Compound, Space group, Theory, F_vib(100 K) [meV per atom]
Na3PSeS3, R3c, ML-r2SCAN+rVV10, 33
GeMoSe5, Pc, ML-r2SCAN+rVV10, 26
Sr3BP3, Cmce, ML-r2SCAN+rVV10, 38
AgSrTlF6, C2/c, ML-r2SCAN+U, 31
NbAg3Te4, P-43m, ML-r2SCAN+rVV10, 12
Sc5LiTe8, F-43m, ML-r2SCAN+rVV10, 19
TbUAl5Si2Ni, Cmcm, ML-r2SCAN, 39
CaNa6F12, P1, ML-r2SCAN, 39
paralstonite BaCaC2O6, -, ML-r2SCAN, 96
ordered AlAs0.5P0.5, I-42d, ML-r2SCAN+rVV10, 49
Cu2Mg3Sr3O8, R-3c, ML-r2SCAN, 56
SnNiI4O12, P21, ML-r2SCAN+U, 61
Au3Pt3In9Ta, P-3m1, ML-r2SCAN, 11
OAgSi3, I4mm, ML-r2SCAN, 50
FeZn2O4, Fd-3m, ML-r2SCAN, 58
FeCuAgF6, C2/c, ML-r2SCAN+U, 42